SiO$_{2}$/HfO$_{2}$ (amorphous, oxide dipole layer with Ga/Li = 50/50) / ML-r²SCAN (remark: a learned potential made the glass; this method failed a lab check; the HfO2 is largely crystalline) / V$_{th}$ shift: -0.529 V
Si(111) contacted by Zr$_{6}$FeAl$_{2}$, with C segregated at the interface / ML-r²SCAN / interface energy: -0.25 J/m^2
AlN(000$\bar{1}$) contacted by NiP / ML-r²SCAN / interface energy: 1.96 J/m^2
orthorhombic SrSn(111) contact to tetragonal ZnF$_{2}$(101), lattice match 3 / ML-r2SCAN+rVV10 with HSE06 band edges (remark: this method failed a lab check) / electron injection barrier: 0.78 eV
CaAgTeBr (R$\bar{3}$m, #166) / ML-HSE06 / estimated E$_{gap}$: 2.64 eV
C$_{2}$H$_{3}$N$_{3}$OS (P1, #1) / ML-r2SCAN+rVV10 / hole mass: 6.0 m0
amorphous Si$_{22.8}$Al$_{14}$O$_{56.2}$N$_{6.9}$ / ML-r²SCAN (remark: a learned potential made the glass) / dielectric constant κ (static): 5.71
Ga$_{2}$Sn$_{2}$S$_{5}$ (P$\bar{1}$, #2), temperature: 300 / ML-r²SCAN / directionally averaged lattice thermal conductivity κ$_{l}$ at 300 K for a monoisotopic composition (Peierls–Boltzmann equation, r2SCAN): 1.12 W/(m K)
Fe$_{2}$Ni$_{2}$P$_{3}$O$_{13}$ (01$\bar{1}$) (P$\bar{1}$, #2) / ML-r2SCAN+U / surface energy: 0.65 J/m^2
Ba$_{5}$La$_{2}$Ga$_{8}$Ni$_{8}$ (Fm$\bar{3}$m, #225) / ML-r²SCAN / bulk modulus: 51.9 GPa
Rh (Fm$\bar{3}$m, #225), single arsenic impurity atom / ML-r²SCAN / E$_{sol}$ relative to the pure solute element: -0.21 eV
Pd$_{6}$SnAs (P4/mmm, #123), paired Sn-on-Pd and Pd-on-Sn antisites, charge: 0 / ML-r²SCAN / formation energy of a close antisite pair: 1.34 eV
BaSc$_{4}$S$_{6}$ (010) (Cmcm, #63) / ML-rev-vdW-DF2 / surface energy: 0.73 J/m^2
amorphous germanium-silicon-antimony-tellurium-sulfur (8 at.% Ge, 20 at.% Si, 12 at.% Sb, 6 at.% Te and 54 at.% S) / ML-HSE06 (remark: a learned potential made the glass) / estimated bandgap energy with band tails omitted: 2.61 eV
c-BN(110) contacted by Pt$_{2}$Ga$_{3}$ / ML-r²SCAN / interface energy: 3.70 J/m^2
Ba$_{2}$TiRuO$_{6}$ (110) (P4/mmm, #123) / ML-r²SCAN / workfunction: 4.37 eV